Neural-network predictions for possibly hypothetical materials (not calculations):

[ML-r2SCAN+rVV10] Ba2FeScS5 in Pnma: hole mass = 4 m_e
[ML-r2SCAN meta-GGA] F3 Li3 Mg1 Ni1 O2 in P2/m: hole mass = 2.9 m_e
[ML-r2SCAN+rVV10] C8H9BrOS in P-1: hole mass = 7 m_e
[ML-r2SCAN meta-GGA] Ba4La2Ho2Nb2O15 in P21: hole mass = 5 m_e
[ML-r2SCAN meta-GGA] Ge1 Mn2 S3 in Cmc21: hole mass = 1.9 m_e
[ML-r2SCAN+rVV10] Ga1 In1 S1 Se1 in P3m1: hole mass = 0.4 m_e
[ML-r2SCAN+rVV10] Br16 Ca3 Cd1 Li8 in P-1: hole mass = 2.6 m_e
[ML-r2SCAN+rVV10] Hg2 Te3 Zn1 in Cc: hole mass = 0.5 m_e
[ML-r2SCAN meta-GGA] Ag1 Cs2 F6 Li1 in P-3m1: hole mass = 23 m_e
[ML-r2SCAN+rVV10] Al1 Br3 N1 Te1 in P-1: hole mass = 2.1 m_e
[ML-r2SCAN meta-GGA] Nb3AlNi2PtO14 in P42nm: hole mass = 3 m_e
[ML-r2SCAN meta-GGA] As1 H4 Li1 in P213: hole mass = 2.5 m_e